Ca3Cl2Cu2O4 (No. 139) / ML-r2SCAN+rVV10 and HSE06 / electronic contribution to the dielectric constant 4.15
HgS3Sb (No. 148) / ML-r2SCAN and r2SCAN+rVV10 / electronic contribution to the dielectric constant 10.5
Ac3Be6Cu2O20Os3 (No. 2) / ML-r2SCAN+U / electronic contribution to the dielectric constant 5.54
F2Nd2SSe (No. 14) / ML-r2SCAN / electronic contribution to the dielectric constant 5.41
HgO4PZn (No. 113) / ML-r2SCAN / electronic contribution to the dielectric constant 3.48
As4O3S3 (No. 84) / ML-r2SCAN and r2SCAN+rVV10 / electronic contribution to the dielectric constant 5.37
ordered Al0.5Ga0.5CuO2 (No. 166) / ML-r2SCAN+U and HSE06 / electronic contribution to the dielectric constant 4.66
PbAg2RuF8 (P-1) / ML-r2SCAN and HSE06 / electronic contribution to the dielectric constant 2.97